Machine-learning estimates, not calculations

Compound; Theory; Remark; Work of separation [J m-2]
Y5Ge3(0001) deposited on cubic CdS(111)B; ML-estimated r2SCAN+rVV10; this method failed a lab check: work of separation; 2.3
P63/mmc Ta2GaC(0001) on Pm-3m CuAu3(111); ML-estimated r2SCAN+rVV10; -; 4.1
Nb(100) deposited on Pt3Si(110); ML-estimated r2SCAN+rVV10; -; 4.6
Pnnm PtGe2(101) on P63/mmc Tm(10-11); ML-estimated r2SCAN+rVV10; -; 3.5
Nb3Pt(110) deposited on Cu2SiS3(010); ML-estimated r2SCAN+rVV10; this method failed a lab check: work of separation; 2.9
Fm-3m Pd(110) on C2/m Nb2Se(100); ML-estimated r2SCAN+rVV10; -; 3.1
Pd3B(001) deposited on Ti5Si3(10-11); ML-estimated r2SCAN+rVV10; -; 3.7
Fe(111) deposited on Ag(100); ML-estimated r2SCAN+rVV10; -; 2.3
Ac(100) deposited on CaZrO3(001); ML-estimated r2SCAN+rVV10; this method failed a lab check: work of separation; 1.2
Sr2Nb2O7(010) deposited on ZnAl2O4(110); ML-estimated r2SCAN+rVV10; -; 1.2
P21/m ZrS3(001) on F-43m LiZnP(110); ML-estimated r2SCAN+rVV10; -; 0.4
Fm-3m Al(110) on Cmc21 Bi2GeO5(100); ML-estimated r2SCAN+rVV10; this method failed a lab check: work of separation; 2.4
ZrTe(10-11) deposited on tetragonal PbTiO3(100); ML-estimated r2SCAN+rVV10; this method failed a lab check: work of separation; 2.1
F-43m AlP(100) on I4/mmm Sr4As2O(001); ML-estimated r2SCAN+rVV10; -; 1.4
Pnma TiSi(001) on P63/mmc MoS2(0001); ML-estimated r2SCAN+rVV10; this method failed a lab check: work of separation; 0.7
VN(100) deposited on TaN(11-20) [P-62m]; ML-estimated r2SCAN+rVV10; -; 2.9
Cu(111) on Mo5Si3(101) (W5Si3 type); ML-estimated r2SCAN+rVV10; this method has passed no lab check, and failed one on pairs that react; 3.4
BaCu4S3(021) deposited on cubic CuI(100); ML-estimated r2SCAN+rVV10; -; 0.5
I4/mcm Nb5Ge3(211) on Im-3m W(110); ML-estimated r2SCAN+rVV10; -; 4.6
ScGe(001) deposited on TaB2(0001); ML-estimated r2SCAN+rVV10; -; 3.3
Zn(0001) on HfGeO4(112) (scheelite type); ML-estimated r2SCAN+rVV10; this method failed a lab check: a work of adhesion's change between two substrates; 1.1
Nb5Si3(101) deposited on TaN(10-10) [P-62m]; ML-estimated r2SCAN+rVV10; -; 4.8
Ag(001) on Mo2B(101) (CuAl2 type); ML-estimated r2SCAN+rVV10; this method has passed no lab check, and failed one on pairs that react; 2.8
Bi2Ru2O7(111) deposited on Cr2AlC(0001); ML-estimated r2SCAN+rVV10; -; 3.8
Ga(010) on GeO2(0001) (quartz structure); ML-estimated r2SCAN+rVV10; this method failed a lab check: a work of adhesion's change between two substrates; 0.3
FePt(100) deposited on Ni3P(110); ML-estimated r2SCAN+rVV10; -; 3.3
DyH2(111) deposited on NiSi2(110); ML-estimated r2SCAN+rVV10; -; 2.1
Nb5Se4(100) deposited on CaCl2(100); ML-estimated r2SCAN+rVV10; this method failed a lab check: work of separation; 0.3
Bi(0001) on Si3N4(0001) (β-silicon nitride structure); ML-estimated r2SCAN+rVV10; this method failed its lab check; 0.5
YbIn(100) deposited on Zr3Si(110); ML-estimated r2SCAN+rVV10; -; 3
Pm-3m Ni3Si(100) on Fd-3m Ge(100); ML-estimated r2SCAN+rVV10; this method failed a lab check: work of separation; 3.1
Pnma SrHfO3(001) on Fd-3m MgRh2O4(110); ML-estimated r2SCAN+rVV10; -; 3